Estimated by a model fitted to DFT

According to ML-r2SCAN+rVV10, a Mg (0001) (P6<sub>3</sub>/mmc)/NdGa<sub>2</sub> (0001) (P6/mmm) junction has an ideal work of separation (W<sub>sep</sub>) of 1.73 J/m^2.
At the ML-r2SCAN+rVV10 level, P63/mmc Cd(0001) on I4/mmm NbGa3(001) shows an ideal work of separation (W<sub>sep</sub>) of 1.88 J/m^2.
At the ML-r2SCAN+rVV10 level, P6/mmm FeSn(20-21) on Pm-3m TiIr3(110) shows an ideal work of separation (W<sub>sep</sub>) of 3.56 J/m^2.
According to ML-r2SCAN+rVV10, the Pt (001)–rock salt-structured TiN (110) interface (remark: this method has passed no lab check, and failed one on pairs that react) has a separation work of 3.82 J/m^2.
According to ML-r2SCAN+rVV10, a RbDyS<sub>2</sub> (10-11) (R-3m)/Ba<sub>3</sub>P<sub>14</sub> (010) (P2<sub>1</sub>/c) junction has an ideal work of separation (W<sub>sep</sub>) of 0.55 J/m^2.
According to ML-r2SCAN+rVV10, a NiAl (111) (Pm-3m)/Pd<sub>3</sub>Te<sub>2</sub> (021) (Cmcm) junction has an ideal work of separation (W<sub>sep</sub>) of 2.93 J/m^2.
At the ML-r2SCAN+rVV10 level, a Si<sub>2</sub>N<sub>2</sub>O (110) (Cmc2<sub>1</sub>)/CaMg<sub>2</sub>Bi<sub>2</sub> (0001) (P-3m1) junction shows an ideal work of separation (W<sub>sep</sub>) of 1.32 J/m^2.
At the ML-r2SCAN+rVV10 level, Fm-3m Fe3Al(100) on Cmce Ba2PdF6(100) (remark: this method failed a lab check: work of separation) shows an ideal work of separation (W<sub>sep</sub>) of 1.25 J/m^2.
According to ML-r2SCAN+rVV10, Fm-3m LaBi(100) on P6/mmm NbAu2(10-10) has an ideal work of separation (W<sub>sep</sub>) of 2.45 J/m^2.
According to ML-r2SCAN+rVV10, a FePt (101) (P4/mmm)/CsICl<sub>2</sub> (10-11) (R-3m) junction (remark: this method failed a lab check: work of separation) has an ideal work of separation (W<sub>sep</sub>) of 1.42 J/m^2.
According to ML-r2SCAN+rVV10, P63/mcm Hf5Ge3(0001) on P63/mmc SrAgP(10-10) (remark: this method failed a lab check: work of separation) has an ideal work of separation (W<sub>sep</sub>) of 1.79 J/m^2.
According to ML-r2SCAN+rVV10, a CuAl (11-2) (C2/m)/HfO<sub>2</sub> (110) (Fm-3m) junction (remark: this method failed a lab check: work of separation) has an ideal work of separation (W<sub>sep</sub>) of 1.53 J/m^2.
According to ML-r2SCAN+rVV10, a Pa (110) (I4/mmm)/SrCN<sub>2</sub> (01-12) (R-3m) junction (remark: this method failed a lab check: work of separation) has an ideal work of separation (W<sub>sep</sub>) of 1.27 J/m^2.
According to ML-r2SCAN+rVV10, a Hf (10-10) (P6<sub>3</sub>/mmc)/Ti<sub>2</sub>C (111) (Fd-3m) junction has an ideal work of separation (W<sub>sep</sub>) of 4.41 J/m^2.
According to ML-r2SCAN+rVV10, Fm-3m ScSe(100) on Pnma Ir2Si(001) has an ideal work of separation (W<sub>sep</sub>) of 2.86 J/m^2.
According to ML-r2SCAN+rVV10, a NdCd (110) (Pm-3m)/ZrN (100) (Fm-3m) junction has an ideal work of separation (W<sub>sep</sub>) of 1.78 J/m^2.
At the ML-r2SCAN+rVV10 level, I-42d ZnGeAs2(110) on Pnma LaScO3(100) shows an ideal work of separation (W<sub>sep</sub>) of 1.22 J/m^2.
At the ML-r2SCAN+rVV10 level, a Pd (111) (Fm-3m)/Ti<sub>2</sub>O<sub>3</sub> (01-12) (R-3c) junction shows an ideal work of separation (W<sub>sep</sub>) of 2.84 J/m^2.
According to ML-r2SCAN+rVV10, a Zn (0001) (P6<sub>3</sub>/mmc)/NaInSe<sub>2</sub> (01-12) (R-3m) junction (remark: this method failed a lab check: work of separation) has an ideal work of separation (W<sub>sep</sub>) of 0.35 J/m^2.
At the ML-r2SCAN+rVV10 level, Im-3m Nb(110) on Cmcm SrSn(010) shows an ideal work of separation (W<sub>sep</sub>) of 1.54 J/m^2.
At the ML-r2SCAN+rVV10 level, Sr(001) on YAlO3(010) (orthorhombic perovskite structure) (remark: this method failed a lab check: a work of adhesion's change between two substrates) shows a separation work of 2.38 J/m^2.
At the ML-r2SCAN+rVV10 level, a NbN (100) (Fm-3m)/Co<sub>2</sub>MnSn (100) (Fm-3m) junction shows an ideal work of separation (W<sub>sep</sub>) of 3.3 J/m^2.
At the ML-r2SCAN+rVV10 level, a Hf (0001) (P6<sub>3</sub>/mmc)/CaAg (010) (Cmcm) junction shows an ideal work of separation (W<sub>sep</sub>) of 1.95 J/m^2.
At the ML-r2SCAN+rVV10 level, the Ni (111)–B-terminated CuAl2-structured W<sub>2</sub>B (001) interface (remark: this method has passed no lab check, and failed one on pairs that react) shows a separation work of 4.66 J/m^2.
At the ML-r2SCAN+rVV10 level, an YSi<sub>2</sub> (001) (I4<sub>1</sub>/amd)/LaCuOS (102) (P4/nmm) junction (remark: this method failed a lab check: work of separation) shows an ideal work of separation (W<sub>sep</sub>) of 1.47 J/m^2.
At the ML-r2SCAN+rVV10 level, a CdF<sub>2</sub> (111) (Fm-3m)/BaZnO<sub>2</sub> (10-10) (P3<sub>1</sub>21) junction shows an ideal work of separation (W<sub>sep</sub>) of 1.25 J/m^2.
At the ML-r2SCAN+rVV10 level, a PdGa (110) (P2<sub>1</sub>3)/CaSe (100) (Fm-3m) junction (remark: this method failed a lab check: work of separation) shows an ideal work of separation (W<sub>sep</sub>) of 1.04 J/m^2.
According to ML-r2SCAN+rVV10, the Bi (0001)–BN (110) (zinc blende type) interface (remark: this method failed its lab check) has a separation work of 0.45 J/m^2.
According to ML-r2SCAN+rVV10, an IrO<sub>2</sub> (100) (P4<sub>2</sub>/mnm)/TiO<sub>2</sub> (110) (P4<sub>2</sub>/mnm) junction (remark: this method failed a lab check: work of separation) has an ideal work of separation (W<sub>sep</sub>) of 0.67 J/m^2.
At the ML-r2SCAN+rVV10 level, the Sn (100)–Ti-terminated 312 MAX-structured Ti<sub>3</sub>AlC<sub>2</sub> (0001) interface (remark: this method has passed no lab check, and failed one on pairs that react) shows a separation work of 3.28 J/m^2.
At the ML-r2SCAN+rVV10 level, La(001) on Si-ended RuSi(111) (caesium chloride structure) (remark: this method has passed no lab check, and failed one on pairs that react) shows a separation work of 3.47 J/m^2.
According to ML-r2SCAN+rVV10, a CsICl<sub>2</sub> (10-11) (R-3m)/Bi<sub>2</sub>OS<sub>2</sub> (001) (P4/nmm) junction has an ideal work of separation (W<sub>sep</sub>) of 0.27 J/m^2.